1. LaS₂I₂ (P1̄): ML-DFT-HSE06 estimated min. direct gap (incl. SOC) 2.41 eV
2. GeSi₂S₆ (C2/c): ML-DFT-HSE06 estimated min. direct gap (incl. SOC) 3.02 eV
3. BaCaAl₄S₈ (Imm2): ML-GW (G0W0@r²SCAN) estimated min. direct gap (incl. SOC) 5.10 eV
4. LiNiAlI6 (P1): ML-DFT-HSE06 estimated min. direct gap (incl. SOC) 2.36 eV
5. Hf₃MoO₄Se₄ (P6̄m2): ML-DFT-HSE06 estimated min. direct gap (incl. SOC) 1.05 eV
6. Ra₅Nb₄O₁₅ (P3̄m1): ML-GW (G0W0@r²SCAN) estimated min. direct gap (incl. SOC) 4.47 eV
7. Cs₂SI₆ (Fm3̄m): ML-DFT-HSE06 estimated min. direct gap (incl. SOC) 1.35 eV
8. Zn3SiSe2F6 (P-3m1): ML-DFT-HSE06 estimated min. direct gap (incl. SOC) 4.62 eV
9. Fr₂SbH (Cmcm): ML-r²SCAN+rVV10 estimated min. direct gap (incl. SOC) 0.91 eV
10. Y3SbO3 (C2/m): ML-DFT-r2SCAN estimated min. direct gap (incl. SOC) 1.13 eV
11. N2SeS2 (C2/m): ML-r²SCAN+rVV10 estimated min. direct gap (incl. SOC) 1.43 eV
12. La₂Tl₂Cu₂N₄O₁₇ (P1̄): ML-DFT-HSE06 estimated min. direct gap (incl. SOC) 3.34 eV
13. Sr₂ZnSnS₅ (Cmc2₁): ML-DFT-r2SCAN estimated min. direct gap (incl. SOC) 0.90 eV
14. Cs₃Ca₂I₂Br₅ (I4/mmm): ML-DFT-HSE06 estimated min. direct gap (incl. SOC) 5.04 eV
15. Y₃AgGeS₇ (P6₃): ML-DFT-r2SCAN estimated min. direct gap (incl. SOC) 2.34 eV
16. Rb₄NaAl₆HF₂₄ (Cm): ML-DFT-r2SCAN estimated min. direct gap (incl. SOC) 7.73 eV
17. Nb₃SeBr₃I₄ (P3m1): ML-DFT-HSE06 estimated min. direct gap (incl. SOC) 1.41 eV
18. Na₂RaGeS₄ (I4̄2m): ML-DFT-HSE06 estimated min. direct gap (incl. SOC) 3.56 eV
19. In2UI4Cl2 (C2/m): ML-DFT-HSE06 estimated min. direct gap (incl. SOC) 2.28 eV
20. MgZnZrO4 (Imma): ML-GW (G0W0@r²SCAN) estimated min. direct gap (incl. SOC) 5.70 eV
21. Rb2ZnTe2 (Ibam): ML-r²SCAN+rVV10 estimated min. direct gap (incl. SOC) 2.47 eV
22. BaCuAsSe₃ (P2₁/m): ML-r²SCAN+rVV10 estimated min. direct gap (incl. SOC) 0.50 eV
23. PbBi₄Ge₅O₁₈ (Pm): ML-DFT-HSE06 estimated min. direct gap (incl. SOC) 3.31 eV
24. Cu₃BTeP₂Se₈ (Pbcn): ML-r²SCAN+rVV10 estimated min. direct gap (incl. SOC) 0.97 eV
25. YPuZr₂F₁₅ (P1̄): ML-DFT-HSE06 estimated min. direct gap (incl. SOC) 4.22 eV
26. Ac₂PTeF (I4̄m2): ML-r²SCAN+rVV10 estimated min. direct gap (incl. SOC) 1.21 eV
27. KPd2Te3 (R-3m): ML-r²SCAN+rVV10 estimated min. direct gap (incl. SOC) 0.39 eV
28. C₁₃H₁₀BrNO (P1̄): ML-DFT-r2SCAN estimated min. direct gap (incl. SOC) 2.71 eV
29. Bi2Cs2SeS (P1): ML-DFT-HSE06 estimated min. direct gap (incl. SOC) 1.07 eV
30. SrSn₂Br₆ (C2/m): ML-r²SCAN+rVV10 estimated min. direct gap (incl. SOC) 2.81 eV
31. Ag₂Al₂Te₃S (C2): ML-DFT-HSE06 estimated min. direct gap (incl. SOC) 2.06 eV
32. C₁₀H₁₇BrO₅ (P2₁): ML-r²SCAN+rVV10 estimated min. direct gap (incl. SOC) 4.79 eV